Li$_{3}$MoN$_{3}$ [#9] was studied in ML-r2SCAN meta-GGA, where its elastic stiffness C44 equals 51.4 GPa.
Dy3TlP5N15 [P21/m] was studied in ML-r2SCAN meta-GGA, where its elastic stiffness C44 equals 71.9 GPa.
Within ML-r2SCAN+U+rVV10, Rb$_{3}$PuCl$_{6}$ [#14] is found to have an elastic stiffness C44 of 9.6 GPa.
Within ML-r2SCAN meta-GGA, BaInZn [#187] is found to have an elastic stiffness C44 of 15.3 GPa.
Within ML-r2SCAN+rVV10, ScPSe$_{4}$ [#14] is found to have an elastic stiffness C44 of 9.8 GPa.
Within ML-r2SCAN meta-GGA, Ag$_{5}$AsS$_{5}$ [#12] is found to have an elastic stiffness C44 of 18.3 GPa.
Within ML-r2SCAN+rVV10, HfNCl [R-3m] is found to have an elastic stiffness C44 of 8.8 GPa.
AgH2 [Pbcn] was studied in ML-r2SCAN+rVV10, where its elastic stiffness C44 equals 19.2 GPa.
Ba$_{2}$Cd$_{17}$ [#166] was studied in ML-r2SCAN meta-GGA, where its elastic stiffness C44 equals 23.4 GPa.
Ca$_{6}$NiGa$_{5}$ [#65] was studied in ML-r2SCAN meta-GGA, where its elastic stiffness C44 equals 40.8 GPa.
Within ML-r2SCAN meta-GGA, Y$_{2}$Bi$_{5}$B$_{2}$ [#123] is found to have an elastic stiffness C44 of 9.6 GPa.
Al$_{6}$C$_{2}$O$_{3}$N [#63] was studied in ML-r2SCAN meta-GGA, where its elastic stiffness C44 equals 95.4 GPa.
Within ML-r2SCAN+rVV10 and r2SCAN, InYS$_{3}$ [#36] is found to have an elastic stiffness C44 of 7.0 GPa.
Zr$_{2}$AgGa [#123] was studied in ML-r2SCAN meta-GGA, where its elastic stiffness C44 equals 68.6 GPa.
Within ML-r2SCAN meta-GGA, Zr3Ta3Ti7Si5 [Fmm2] is found to have an elastic stiffness C44 of 89.2 GPa.
Within ML-r2SCAN meta-GGA, Zr$_{2}$PdAl$_{3}$ [#88] is found to have an elastic stiffness C44 of 81.3 GPa.